Estimates, from a fitted model

# ML-estimated lattice part of the thermal conductivity [W/mK]; ML-estimated Debye characteristic temperature [K]
Ba$_3$La$_4$Pb$_9$Pd$_3$, 1.04 152
Eu$_2$Sb$_2$Sn, 1.07 186
Ti2TeAs, 10.0 339
BiNiOTe, 1.93 178
NiSb$_6$Sr, 1.10 210
AlGeK$_3$Te$_6$, 0.479 149
Bi$_6$Ca$_6$Eu$_3$Ga$_{10}$Pd$_6$, 1.56 194
Nb0.81Co0.99Cr0.01O, 10.6 450
RbGaS3, 1.32 204
OsSeSn$_2$ (No. 204), 2.74 234
Nb$_{0.85}$CoSb$_{0.8}$N$_{0.2}$, 4.21 369
Ba3GaSb3, 0.81 182
Na$_8$P$_4$Ti, 1.39 332
AgRb$_2$Se$_4$Ta, 0.52 126
Ga7Co2Te2, 2.37 271
F$_6$PrRb$_3$, 0.89 220